# Approximate values from a learned model for materials that may not exist

crystal	space group	theory	electronic permittivity by r2SCAN
tetragonal AlCuO2	I-4m2	ML-r2SCAN meta-GGA	4.05